Estimates from a network trained on simulations for real and hypothetical materials

[ML-r2SCAN and r2SCAN+rVV10] monoclinic CsPS2 (Cc): high-frequency dielectric constant ε∞ = 3.72
[ML-DFT-HSE06] orthorhombic AuGdBaTe3 (Cmcm): high-frequency dielectric constant ε∞ = 8.4
[ML-DFT-HSE06] tetragonal Mo2RaBaO8 (I-4m2): high-frequency dielectric constant ε∞ = 2.84
[ML-DFT-r2SCAN] HAlF4 (I4/mcm): high-frequency dielectric constant ε∞ = 1.98
[ML-r2SCAN and r2SCAN+rVV10] monoclinic SnBeAsP (Cc): high-frequency dielectric constant ε∞ = 10.6
[ML-DFT-HSE06] tetragonal U2Ba4O (I4mm): high-frequency dielectric constant ε∞ = 11.5
[ML-DFT-r2SCAN] tetragonal Al2Ba3O6 (I4/mmm): clamped-ion permittivity ε∞ computed with the r2SCAN functional = 3.79
[ML-DFT-r2SCAN] monoclinic MnH12C14IO6 (C2/c): high-frequency dielectric constant ε∞ = 3.06
[ML-DFT-r2SCAN] orthorhombic Ga4BeMg3Si4C9 (Cmcm): clamped-ion permittivity ε∞ computed with the r2SCAN functional = 7.62
[ML-DFT-r2SCAN] Ca3Ti6In2N12 (P-3m1): high-frequency dielectric constant ε∞ = 10.8
[ML-DFT-HSE06] triclinic TlTi2K3F12 (P-1): high-frequency dielectric constant ε∞ = 2.25
[ML-DFT-HSE06] rhombohedral Mo6Co2BaP8O35 (R-3): high-frequency dielectric constant ε∞ = 3.68
[ML-DFT-HSE06] CuZn2F6 (P42/mnm): high-frequency dielectric constant ε∞ = 2.35
[ML-r2SCAN and PBEsol+U] inverse spinel In2NiS4 (Imma): high-frequency dielectric constant ε∞ = 9.0
[ML-DFT-r2SCAN] triclinic W6Mo4Tl5Na5O40 (P-1): clamped-ion permittivity ε∞ computed with the r2SCAN functional = 3.91
[ML-DFT-r2SCAN] orthorhombic PbAlO4B (Ccc2): high-frequency dielectric constant ε∞ = 3.41
[ML-HSE06, on the structure from r2SCAN] rhombohedral Ti2Y3LaCaO11 (R3m): high-frequency dielectric constant (HSE06) = 4.40
[ML-DFT-r2SCAN] trigonal Al2La3Se7 (P3): clamped-ion permittivity ε∞ computed with the r2SCAN functional = 7.00
[ML-HSE06, on the structure from r2SCAN+rVV10] Zn8B12O25 (P-43m): high-frequency dielectric constant (HSE06) = 3.10
[ML-r2SCAN and r2SCAN+rVV10] orthorhombic GeSO4 (Pnma): high-frequency dielectric constant ε∞ = 3.13
[ML-DFT-PBEsol] rhombohedral InGeS3 (R-3): high-frequency dielectric constant ε∞ = 7.21
[ML-r2SCAN and HSE06] rhombohedral DyCsS2 (R-3m): high-frequency dielectric constant ε∞ = 4.51
[ML-DFT-r2SCAN] In3GaAl8As12 (Pbcm): clamped-ion permittivity ε∞ computed with the r2SCAN functional = 9.3
[ML-DFT-r2SCAN] Sr5Al2Si2N8 (Pbcn): clamped-ion permittivity ε∞ computed with the r2SCAN functional = 4.85